Estimates for ideal, clean interfaces

compound, functional, remark, work of separation [J/m²]
thallium(0001) bonded to N-terminated molybdenum mononitride (11−20), surrogate r²SCAN+rVV10, "this method has passed no lab check, and failed one on pairs that react", 0.9
P41212 Ti5Si4(001) on P42/mnm FeF2(001), surrogate r²SCAN+rVV10, this method failed a lab check: work of separation, 2.5
cubic zinc sulfide (110) with a fcc palladium(100) overlayer, surrogate r²SCAN+rVV10, this method failed a lab check: work of separation, 1.8
I4/mcm Cr5B3(112) on Pm-3m VTc(111), surrogate r²SCAN+rVV10, -, 5.4
hexagonal holmium(10-10) with a hexagonal LaCu2(10-11) overlayer, surrogate r²SCAN+rVV10, -, 2.4
cubic gallium antimonide (100) with a δ-UO3(110) overlayer, surrogate r²SCAN+rVV10, -, 0.8
cubic rubidium bromide (100) with a tetragonal bismuth oxychloride (001) overlayer, surrogate r²SCAN+rVV10, -, 0.2
cubic calcium selenide (100) with an orthorhombic strontium pyroniobate (010) overlayer, surrogate r²SCAN+rVV10, -, 0.5
rhombohedral Ge4As2Te7(0001) with a cubic indium phosphide (111)B overlayer, surrogate r²SCAN+rVV10, -, 0.4
cubic vanadium dihydride (111) with a hexagonal ZrNi3(10-11) overlayer, surrogate r²SCAN+rVV10, -, 3.4
orthorhombic titanium digermanide (010) with a hexagonal vanadium diboride (10-12) overlayer, surrogate r²SCAN+rVV10, -, 3.1
Cmcm ZrSi2(021) on I4/mcm Hf2Ge(211), surrogate r²SCAN+rVV10, -, 3.1
tetragonal zirconium trialuminide (001) with a tetragonal V8N(100) overlayer, surrogate r²SCAN+rVV10, -, 4.4
tetragonal Zr3Te(101) with a D03 triiron aluminide (110) overlayer, surrogate r²SCAN+rVV10, -, 2.5
cubic iridium(100) with a tetragonal TiGa3(101) overlayer, surrogate r²SCAN+rVV10, -, 5.1
cubic ScPd3(110) with a fcc copper(111) overlayer, surrogate r²SCAN+rVV10, -, 3.3
Pm-3m LaMg(100) on Cmce Ga(111), surrogate r²SCAN+rVV10, -, 2.7
β′-TaRu(101) with a fcc gold(111) overlayer, surrogate r²SCAN+rVV10, -, 3.3
molybdenum(110) bonded to tantalum pentoxide (111), surrogate r²SCAN+rVV10, this method failed a lab check: a work of adhesion's change between two substrates, 1.9
orthorhombic gadolinium aluminate (100) with a tetragonal cadmium tin phosphide (110) overlayer, surrogate r²SCAN+rVV10, -, 0.6
Ga(010) on WO3(010) (monoclinic tungsten trioxide structure), surrogate r²SCAN+rVV10, this method failed a lab check: a work of adhesion's change between two substrates, 0.7
AlB2-type yttrium disilicide (10-11) with a trigonal tantalum hemicarbide (0001) overlayer, surrogate r²SCAN+rVV10, -, 3.9
hexagonal NbAu2(10-11) with a hexagonal magnesium(0001) overlayer, surrogate r²SCAN+rVV10, -, 2.6
hexagonal carbon(0001) with a monoclinic CuAl(11-2) overlayer, surrogate r²SCAN+rVV10, -, 0.4
P-3m1 Sc2C(10-10) on P63/mmc Sr(0001), surrogate r²SCAN+rVV10, -, 1.1
cobalt aluminide (110) bonded to cobalt disilicide (110), surrogate r²SCAN+rVV10, "this method has passed no lab check, and failed one on pairs that react", 3.8
hexagonal vanadium aluminum carbide (0001) with a β′-TaRu(110) overlayer, surrogate r²SCAN+rVV10, -, 5.3
niobium(110) bonded to scandium disilicate (110), surrogate r²SCAN+rVV10, this method failed a lab check: a work of adhesion's change between two substrates, 1.5
Pnma IrGe(001) on P6/mmm YbSi2(11-20), surrogate r²SCAN+rVV10, -, 2.3
B2 VTc(110) with an orthorhombic Ag3Sn(001) overlayer, surrogate r²SCAN+rVV10, -, 3
cubic magnesium sulfide (100) with a rhombohedral antimony telluride (0001) overlayer, surrogate r²SCAN+rVV10, -, 0.3
P42/mnm CrO2(100) on R-3m Sr3V2O8(01-12), surrogate r²SCAN+rVV10, this method failed a lab check: work of separation, 1